Machine-learning estimates, not calculations

We ran ML-estimated HSE06 on one Sr atom in place of a host Ga atom next to one Sr atom in place of a host Ga atom in zinc-blende GaAs (remark: shallow levels aren't counted) and found that its transition level below conduction band (0/-1) is 1.01 eV.

When a complex of interstitial K and Si on the Hf sublattice at nearest-neighbour separation in monoclinic HfO2 in P21/c is calculated with estimated HSE06 (remark: shallow levels aren't counted), the depth of the 0/-1 level below the CBM is 1 eV.

When Al on Ge's site next to interstitial Fe in rutile GeO2 is calculated with ML-predicted HSE06 (remark: shallow levels aren't counted), the energy of the +2/+1 transition below the conduction band bottom is 2.45 eV.

We ran estimated HSE06 on a vacancy on the O sublattice with Al on the Zr sublattice as its nearest neighbour in Hf0.5Zr0.5O2 in hafnia's polar orthorhombic form, with Hf and Zr in alternate (001) planes (remark: shallow levels aren't counted) and found that its transition level below conduction band (+2/+1) is 4.91 eV.